Crystal  Space group  Functional  Static εr
LiBa3Be3(BO3)3F4  R3m  ML-DFT (r2SCAN)  9